Calculated results with some random noise added

approximate HSE06 predicts that a complex of S occupying one O site and an interstitial H atom at nearest-neighbour separation in monoclinic HfO2 in P21/c (remark: S_O–H_i(+5) may not be converged; a level of S_O–H_i may be missing) has a E(+5/+3) − E_VBM of 1.65 eV.